The numbers that follow are not calculations or measurements: all are machine-learned estimates of what the specified method would give. Some random noise has been added.

In this work, the interstitial trapping energy for a single Hf interstitial attached to a dopant-vacancy complex of composition Bi2V in silicon (remark: all defects neutral) at the ML-predicted HSE06 level is 2.2 eV.
Modelling a vacancy decorated with one As and two Ga on adjacent substitutional sites in Si with ML-predicted HSE06, one finds that the total neutral-cluster binding energy is 4.42 eV.
The ML-predicted HSE06 result for the neutral-state binding energy of a complex of Co at a site normally held by Si and the Cl-on-Si substitution at nearest-neighbour separation in Si (Fd-3m) is 2.03 eV.
In the case of the Bi4V cluster in Ge (Fd-3m), the cluster binding energy (isolated neutral vacancy and dopants minus the neutral cluster) from ML-predicted HSE06 is about 6.01 eV.
Next is a vacancy with four S on neighbouring lattice sites in Si (Fd-3m) with an extra Cl atom between lattice sites attached, where ML-predicted HSE06 puts the sequential binding energy (energy with which the preformed neutral cluster holds one further neutral interstitial) at 1.33 eV.
Note that the ML-predicted HSE06 total binding energy (fully separated minus clustered, neutral charge states throughout) for the vacancy-centred Te2As2V cluster in Si is 9.3 eV.
In the ML-predicted HSE06 description of SiGe containing substitutional Ca on the Si site and the Mg_Si substitutional defect as nearest neighbours, the pair dissociation energy (energy needed to split the neutral pair into isolated neutral defects) is 0.7 eV.
For a system consisting of a pair of adjacent defects in SiGe comprising In occupying one Ge site and a single Nb atom replacing Ge, the ML-predicted HSE06 neutral complex binding energy is 1.4 eV.
The ML-predicted HSE06 result for the binding energy (separated minus paired, all defects neutral) of substitutional Ca on the Ge site with Zn at a site normally held by Ge as its nearest neighbour in SiGe, ordered as zinc blende (the real alloy is random) is about 1.2 eV.
For a system consisting of the first-neighbour pair formed by a single Sc interstitial and a single Cr interstitial in silicon, the ML-predicted HSE06 pair dissociation energy (energy needed to split the neutral pair into isolated neutral defects) is 0.46 eV.
As for the vacancy-centred NV cluster in Si with an extra Li atom between lattice sites attached, the trapping energy (energy released when the neutral cluster binds one more neutral interstitial) with ML-predicted HSE06 comes out at 2.1 eV.
If ML-predicted HSE06 is used for a monovacancy with one Al substituted in its first shell in Si (Fd-3m) after capturing H at an interstitial site (remark: all defects neutral), the resulting interstitial-to-cluster binding energy is 2.5 eV.
For the nearest-neighbour pair of substitutional Sc on the Ge site and La on the Ge sublattice in SiGe (F-43m), the pair stabilization energy (energy saved by combining two neutral defects into a neutral complex) expected from ML-predicted HSE06 is 1.4 eV.
Evaluating the neutral complex binding energy for one H atom in place of a host Si atom adjacent to Cl at an interstitial site in silicon with ML-predicted HSE06 gives about 3.3 eV.
[ML-predicted HSE06] The pair binding energy (neutral charge states, negative if unbound) for the nearest-neighbour pair of substitutional Nb and the vanadium interstitial in Ge is about 2.34 eV.
[ML-predicted HSE06] The defect-pair binding energy for Au at a site normally held by Ge and an interstitial Au atom on neighbouring sites in Ge (Fd-3m) (remark: all defects neutral) is 1.09 eV.
For a single Pd atom replacing Ge immediately neighbouring Re occupying one Ge site in Ge (Fd-3m) (remark: all defects neutral), we find the ML-predicted HSE06 pair binding energy to be 0.3 eV.
Result for the Ta_i defect as a nearest neighbour of an interstitial S atom in silicon, ML-predicted HSE06 level, defect binding energy (pair and separate parts all uncharged, positive means bound): 0.67 eV.
